ML-r2SCAN+rVV10 predicts that LuBiS3(021) surface (Cmcm, no. 63) (from the bulk band edges) has a VBM depth below vacuum of 6.11 eV.

ML-DFT (r2SCAN) predicts that CsNb3O8(100) surface (Cmcm, no. 63) (from the bulk band edges) has a VBM depth below vacuum of 6.07 eV.

ML-hybrid DFT (HSE06) gives SiS2(100) surface (Fdd2, no. 43) (from the bulk band edges) a VBM depth below vacuum of 7.67 eV.

ML-DFT (r2SCAN) gives CsClO3(11-23) surface (R3m, no. 160) (from the bulk band edges) a VBM depth below vacuum of 6.71 eV.

ML-r2SCAN+rVV10 predicts that MnSb2S4(20-1) surface (C2/m, no. 12) (from the bulk band edges) has a VBM depth below vacuum of 4.85 eV.

ML-hybrid DFT (HSE06) gives the (110) surface of Ba2TmVO6 (Fm-3m) (from the bulk band edges) (remark: 4f levels left out) a VBM depth below vacuum of 6.63 eV.

ML-DFT (r2SCAN) gives Ag2MnSiS4(211) surface (I-42m, no. 121) (from the bulk band edges) a VBM depth below vacuum of 6.04 eV.

ML-DFT (r2SCAN) gives Pr2In6MoWO18(010) surface (Pnma, no. 62) (from the bulk band edges) (remark: 4f levels left out) a VBM depth below vacuum of 6.82 eV.

ML-DFT (r2SCAN) predicts that HfGe8Si7(001) surface (P21, no. 4) (from the bulk band edges) has a VBM depth below vacuum of 4.79 eV.

ML-DFT (r2SCAN) predicts that C6H4N2Se(110) surface (P21/c, no. 14) (from the bulk band edges) has a VBM depth below vacuum of 5.55 eV.

ML-r2SCAN+rVV10 gives Sr2Ca2P2O(112) surface (I4/mmm, no. 139) (from the bulk band edges) a VBM depth below vacuum of 2.61 eV.

ML-hybrid DFT (HSE06) predicts that NaSr3NbO6(01-12) surface (R-3c, no. 167) (from the bulk band edges) has a VBM depth below vacuum of 3.74 eV.

ML-hybrid DFT (HSE06) gives the (010) surface of K2CN2 (C2/m) (from the bulk band edges) a VBM depth below vacuum of 4.29 eV.

ML-hybrid DFT (HSE06) gives RbAs4O6I(30-31) surface (P6/mmm, no. 191) (from the bulk band edges) a VBM depth below vacuum of 6.03 eV.

ML-hybrid DFT (HSE06) gives double perovskite La2ZnPtO6(010) surface (from the bulk band edges) a VBM depth below vacuum of 6.32 eV.

ML-DFT (r2SCAN) gives Cu2SiO3(1-11) surface (P1, no. 1) (from the bulk band edges) a VBM depth below vacuum of 5.34 eV.

ML-hybrid DFT (HSE06) predicts that GeTeO5(100) surface (P-1, no. 2) (from the bulk band edges) has a VBM depth below vacuum of 10.08 eV.

ML-hybrid DFT (HSE06) predicts that Ca2NF(10-14) surface (R-3m, no. 166) (from the bulk band edges) has a VBM depth below vacuum of 3.47 eV.

ML-DFT (r2SCAN) gives As2Mo3O12(101) surface (P-421m, no. 113) (from the bulk band edges) a VBM depth below vacuum of 7.81 eV.

ML-hybrid DFT (HSE06) predicts that chalcopyrite BeGeP2(110) surface (from the bulk band edges) has a VBM depth below vacuum of 5.81 eV.

ML-DFT (r2SCAN) predicts that TlIn(CO3)2(010) surface (C2/c, no. 15) (from the bulk band edges) has a VBM depth below vacuum of 7.16 eV.

ML-hybrid DFT (HSE06) gives the (110) surface of AgTeO2(TaO3) (Pbcn) (from the bulk band edges) a VBM depth below vacuum of 7.14 eV.

ML-r2SCAN+rVV10 predicts that MoHg7As7P6(10-17) surface (R3, no. 146) (from the bulk band edges) has a VBM depth below vacuum of 4.82 eV.

ML-hybrid DFT (HSE06) predicts that the (11-1) surface of Na2TiO2F (C2/m) (from the bulk band edges) has a VBM depth below vacuum of 2.99 eV.

ML-DFT (r2SCAN) predicts that anti-Ruddlesden-Popper Ca4P2O(105) surface (from the bulk band edges) has a VBM depth below vacuum of 2.47 eV.

ML-hybrid DFT (HSE06) predicts that Ra4MnTiO8(131) surface (Cmmm, no. 65) (from the bulk band edges) has a VBM depth below vacuum of 4.66 eV.

ML-DFT (r2SCAN) gives C12H16N2O4S(22-1) surface (C2, no. 5) (from the bulk band edges) a VBM depth below vacuum of 5.98 eV.

ML-DFT (r2SCAN) predicts that the (102) surface of Sn2As3O6Br (P21/m) (from the bulk band edges) has a VBM depth below vacuum of 5.80 eV.

ML-r2SCAN+U predicts that NiGaBO4(130) surface (Cmcm, no. 63) (from the bulk band edges) has a VBM depth below vacuum of 6.82 eV.

ML-r2SCAN+U predicts that the (10-14) surface of AsMnS3 (R-3) (from the bulk band edges) has a VBM depth below vacuum of 5.72 eV.

ML-DFT (r2SCAN) gives PbCdO3(101) surface (Pnma, no. 62) (from the bulk band edges) a VBM depth below vacuum of 6.61 eV.

ML-DFT (r2SCAN) gives Ba2Y(CO3)3F(001) surface (P21/m, no. 11) (from the bulk band edges) a VBM depth below vacuum of 5.72 eV.